{"compound": "NiBi₂ contact to germanium(110)", "method": "ML-r2SCAN with HSE06 band edges", "remark": "this method failed a lab check", "Schottky barrier to the conduction band [eV]": 0.62}
{"compound": "interface of In₀.₀₆₂₅Al₀.₉₃₇₅As with GaAs₀.₈₁₂₅P₀.₁₈₇₅, (001) orientation, at the in-plane lattice constant of GaAs", "method": "ML-HSE06 + spin-orbit coupling", "remark": "this method failed a lab check", "barrier height for electrons going from In₀.₀₆₂₅Al₀.₉₃₇₅As to GaAs₀.₈₁₂₅P₀.₁₈₇₅ [eV]": -0.02}
{"compound": "LuGa₃Pt₂O₁₀", "space_group": "C2/m", "method": "ML-r²SCAN", "static εr": 11.8}
{"compound": "K₂YBiTe₄", "space_group": "P2/m", "system": "barium atom occupying a potassium lattice site", "method": "ML-r2SCAN+rVV10 with HSE06 band edges", "remark": "further charges may be stable", "ε(0/1-) − Ev [eV]": 1.94}
{"compound": "Ba₆YCrSi₄O₁₈", "space_group": "I4/mmm", "method": "ML-r²SCAN", "static εr": 17.6}
{"compound": "Ti4CrGa9Si6B2", "space_group": "P-62m", "system": "(10-10) surface", "method": "ML-GGA-PBEsol", "surface energy [J/m^2]": 1.26}
{"compound": "1L-WS₂/arsenic(0001) interface", "method": "ML-r2SCAN+rVV10 with HSE06 band edges", "remark": "this method failed a lab check", "Schottky barrier to the conduction band [eV]": 0.55}
{"compound": "Pd₅AuAl", "space_group": "P4/mmm", "method": "ML-r²SCAN", "ħω_p [eV]": 5.68}